# Values estimated by a neural network

formula, theory, interface dipole barrier [eV]
P-3m1 La2O3(0001) on P42/mnm ZnF2(100), ML-r²SCAN+rVV10, -1.57
"monoclinic ZrS₃ (001)/tetragonal CuGaS₂ (110), fit 2", ML-r²SCAN+rVV10, -0.32
L12 VRh₃ (100)/cubic HfPdSn (110), ML-r²SCAN+rVV10, 0.61
"Fm-3m LuN(100) on Pbca HfO2(010), fit 3", ML-r²SCAN+rVV10, -1.88
Fm-3m CaO(100) on Ia-3 Lu2O3(110), ML-r²SCAN+rVV10, -0.50
Fm-3m Li2Se(110) on Pbcn Rh2S3(100), ML-r²SCAN+rVV10, -0.94
body-centered cubic V (110)/stannite-type Cu₂CdGeTe₄ (001), ML-r²SCAN+rVV10, 0.30
"P63/mmc CuS(0001) on Fm-3m Xe(100), fit 3", ML-r²SCAN+rVV10, 0.35
P21/m Zn3Mo2O9(001) on P-3m1 Ge2As2Te5(0001), ML-r²SCAN+rVV10, 0.57
monoclinic SrAl₄O₇ (110)/matlockite-type PbBrF (001), ML-r²SCAN+rVV10, -0.57
P-3m1 CaCd2Sb2(0001) on Pna21 LiB3O5(210), ML-r²SCAN+rVV10, 0.45
P-3m1 Co2AlSi2(0001) on F-43m GaAs(110), ML-r²SCAN+rVV10, 0.63
rhombohedral MgCN₂ (112̄0)/tetragonal YPO₄ (100), ML-r²SCAN+rVV10, -0.57
cubic KMgF₃ (100)/tetragonal BaTe₂ (101), ML-r²SCAN+rVV10, -0.48
cubic Sc₄C₃ (100)/cubic ZnSe (110), ML-r²SCAN+rVV10, -1.66
cubic HfN (100)/rhombohedral Fe₂O₃ (0001), ML-r²SCAN+rVV10, -1.23